ML-r²SCAN gives Al₃Cu₄Zr [P4/mmm] a bulk modulus B0 of 134 GPa.

ML-r2SCAN+U gives Al₃Co₂O₁₂Si₂Y [I4₁/acd] a bulk modulus B0 of 199 GPa.

ML-r2SCAN+rVV10 gives RbCuWTe4 [I-4] a bulk modulus B0 of 18.7 GPa.

ML-r²SCAN predicts that Ir₂LiMn₄Pt₅ [P4/mmm] has a bulk modulus B0 of 188 GPa.

ML-r²SCAN predicts that BHf₅Si₃ [P6₃/mcm] has a bulk modulus B0 of 155 GPa.

ML-r2SCAN+rVV10 predicts that C₂₆H₃₆B₁₀O₈ [P1̄] has a bulk modulus B0 of 12.7 GPa.

ML-r2SCAN+rVV10 predicts that Ba2Bi2O2S3 [R3m] has a bulk modulus B0 of 52 GPa.

ML-r²SCAN gives As₃Sb₄Sn [R3m] a bulk modulus B0 of 31.6 GPa.

ML-r2SCAN+rVV10 gives BCoGaGe₂ [Cmmm] a bulk modulus B0 of 116 GPa.

ML-r²SCAN predicts that KNaO₄Zn₃ [Cm] has a bulk modulus B0 of 88 GPa.

ML-r²SCAN gives AlB₂Co₈Ge [P6̄2m] a bulk modulus B0 of 207 GPa.

ML-r2SCAN+rVV10 gives CuNbSe2 [Pnnm] a bulk modulus B0 of 100 GPa.

ML-r2SCAN+rVV10 gives Cs2S2 [R3] a bulk modulus B0 of 14.8 GPa.

ML-r²SCAN predicts that O₆SrTiW [P312] has a bulk modulus B0 of 108 GPa.

ML-r²SCAN predicts that P₃Ru₂Tm₃ [Cmcm] has a bulk modulus B0 of 133 GPa.

ML-r²SCAN predicts that N₈Sc₃V₆ [P31m] has a bulk modulus B0 of 238 GPa.